{"formula": "a-ZrO₂ covered by Bi₃Pd", "xc": "ML-r²SCAN", "remark": "a learned potential made the glass", "work of adhesion W_ad for rigid separation [J m⁻²]": 0.1}
{"formula": "a-ZrO₂ covered by largely disordered BaMo", "xc": "ML-r²SCAN", "remark": "a learned potential made the glass", "work of adhesion W_ad for rigid separation [J m⁻²]": 3.1}
{"formula": "a-Al₂O₃ covered by crystalline ScW", "xc": "ML-r²SCAN", "remark": "a learned potential made the glass", "work of adhesion W_ad for rigid separation [J m⁻²]": 4.2}
{"formula": "a-Al₂O₃ covered by CuHf", "xc": "ML-r²SCAN", "remark": "a learned potential made the glass", "work of adhesion W_ad for rigid separation [J m⁻²]": 2.9}
{"formula": "CaV on amorphous ZrO2", "xc": "ML-r²SCAN", "remark": "a learned potential made the glass", "work of adhesion W_ad for rigid separation [J m⁻²]": 3.4}
{"formula": "a-HfO₂ covered by NiPd, interfacial oxygen 4.5 nm⁻²", "xc": "ML-r²SCAN", "remark": "a learned potential made the glass", "work of adhesion W_ad for rigid separation [J m⁻²]": 2.3}
{"formula": "a-HfO₂ covered by NbSi", "xc": "ML-r²SCAN", "remark": "a learned potential made the glass", "work of adhesion W_ad for rigid separation [J m⁻²]": 1.7}
{"formula": "crystalline Al3Mo on amorphous Al2O3", "xc": "ML-r²SCAN", "remark": "a learned potential made the glass", "work of adhesion W_ad for rigid separation [J m⁻²]": 1.5}
{"formula": "a-HfO₂ covered by WBa", "xc": "ML-r²SCAN", "remark": "a learned potential made the glass", "work of adhesion W_ad for rigid separation [J m⁻²]": 2.2}
{"formula": "a-Al₂O₃ covered by largely disordered Ni₃Zr, interfacial oxygen 4.5 nm⁻²", "xc": "ML-r²SCAN", "remark": "a learned potential made the glass", "work of adhesion W_ad for rigid separation [J m⁻²]": 3.2}
{"formula": "a-Al₂O₃ covered by TiZr, interfacial oxygen 2 nm⁻²", "xc": "ML-r²SCAN", "remark": "a learned potential made the glass", "work of adhesion W_ad for rigid separation [J m⁻²]": 3.5}
{"formula": "a-HfO₂ covered by Be₃Au", "xc": "ML-r²SCAN", "remark": "a learned potential made the glass", "work of adhesion W_ad for rigid separation [J m⁻²]": 3.2}